Machine-learning estimates, not calculations

Crystal, Method, Remark, Result
R-3m PdCoO2(01-12) on F-43m InP(100), surrogate r2SCAN+rVV10, this method failed a lab check: work of separation, ideal work of separation (W_sep) 1.88 J/m^2
tetragonal Nb5Te4(110) with a tetragonal NbIr(101) overlayer, surrogate r2SCAN+rVV10, -, ideal work of separation (W_sep) 2.02 J/m^2
Sc(0001) on C(0001) (graphite structure), surrogate r2SCAN+rVV10, this method failed its lab check, separation work 1.13 J/m^2
I41/amd MoB(001) on P63/mmc Ti3SiC2(0001), surrogate r2SCAN+rVV10, -, ideal work of separation (W_sep) 5.24 J/m^2
cubic AuZn(100) with a cubic iron(110) overlayer, surrogate r2SCAN+rVV10, -, ideal work of separation (W_sep) 3.46 J/m^2
hexagonal magnesium(10-10) with a rhombohedral bismuth(0001) overlayer, surrogate r2SCAN+rVV10, -, ideal work of separation (W_sep) 0.74 J/m^2
trigonal MgO2H2(0001) with a cubic TmNiSb(110) overlayer, surrogate r2SCAN+rVV10, -, ideal work of separation (W_sep) 0.7 J/m^2
I4/mmm MoSi2(110) on R-3m NaRhO2(0001), surrogate r2SCAN+rVV10, this method failed a lab check: work of separation, ideal work of separation (W_sep) 0.91 J/m^2
cubic palladium(100) with a rhombohedral PdCoO2(01-15) overlayer, surrogate r2SCAN+rVV10, -, ideal work of separation (W_sep) 2.82 J/m^2
cubic dirhodium phosphide (111) with a tetragonal MnPd(001) overlayer, surrogate r2SCAN+rVV10, -, ideal work of separation (W_sep) 3.38 J/m^2
cubic gallium nitride (110) with an orthorhombic cadmium diphosphide (100) overlayer, surrogate r2SCAN+rVV10, -, ideal work of separation (W_sep) 0.8 J/m^2
tetragonal copper gallium diselenide (101) with a cubic praseodymium dihydride (111) overlayer, surrogate r2SCAN+rVV10, this method failed a lab check: work of separation, ideal work of separation (W_sep) 1.32 J/m^2